Surrogate-model predictions for known or invented materials:

crystalline V3Pt on amorphous HfSiO4 with 2 O/nm² between them was studied in ML-DFT (r2SCAN) (remark: a learned potential made the glass), where its unrelaxed work of separation equals 2.2 J/m². Ti2CrRu [P4/mmm] was studied in ML-DFT (r2SCAN), where its bulk modulus equals 157 GPa.